Estimates, from a fitted model

# ML-estimated electron affinity [eV]; ML-estimated thermal conductivity [W m⁻¹ K⁻¹]; ML-estimated formation enthalpy [eV/atom]; ML-estimated hardness [GPa]; ML-estimated bandgap [eV]
Sr₄Cr₂Sb₄S₁₃ | 3.67 0.77 -1.1 1.56 1.3
GeH₅CBr₃N₂ (space group #221) | 3.56 1.20 -0.42 1.19 2.9
NaHgC3O3N3 | 2.93 1.29 -0.50 1.64 3.9
FH₅N₂SbBr₃ | 3.67 0.88 -0.62 0.78 2.6
Br₂K₂N₄PtSe₄ | 3.27 0.98 -0.33 0.90 2.1